Machine-learning estimates, not calculations

| Formula | Theory | Remark | Result |
|---|---|---|---|
| Im-3m W(110) on Cmcm YGe(010) | surrogate r²SCAN+rVV10 | - | interface separation energy 3.57 J/m2 |
| ZnGa₂O₄ (100)/RuS₂ (100) | surrogate r²SCAN+rVV10 | - | interface separation energy 1.58 J/m2 |
| Sr(001) on PtCoO2(01−12) (delafossite structure) | surrogate r²SCAN+rVV10 | this method has passed no lab check, and failed one on pairs that react | work of interfacial separation per unit area 2.22 J/m2 |
| YIr₂ (111)/Ta₂N (0001) | surrogate r²SCAN+rVV10 | - | interface separation energy 4.72 J/m2 |
| P42/mnm TaO2(110) on Pnma PtSi(101) | surrogate r²SCAN+rVV10 | - | interface separation energy 1.53 J/m2 |
| Dy (0001)/Ti₃SiC₂ (10-12) | surrogate r²SCAN+rVV10 | - | interface separation energy 3.12 J/m2 |
| PtSn (10-11)/Bi (0001) | surrogate r²SCAN+rVV10 | - | interface separation energy 1.3 J/m2 |
| Co₂B (211)/Pt (110) | surrogate r²SCAN+rVV10 | - | interface separation energy 4.43 J/m2 |
| NdN (100)/CsS (011) | surrogate r²SCAN+rVV10 | - | interface separation energy 0.42 J/m2 |
| TbHg (100)/ScGe (111) | surrogate r²SCAN+rVV10 | - | interface separation energy 2.2 J/m2 |
| YbIn (100)/Pt₂Si₃ (10-10) | surrogate r²SCAN+rVV10 | - | interface separation energy 2.51 J/m2 |
| CoAl (110)/K₂Te (111) | surrogate r²SCAN+rVV10 | this method failed a lab check: work of separation | interface separation energy 0.35 J/m2 |